# Learned estimates of DFT results (not calculations)

[ML-r²SCAN+rVV10] AsB₄Te₃ (I4/mmm, tetragonal): B0 = 58 GPa
[ML-r²SCAN+rVV10] H₄O₅Se (P2₁/c, monoclinic): B0 = 24.8 GPa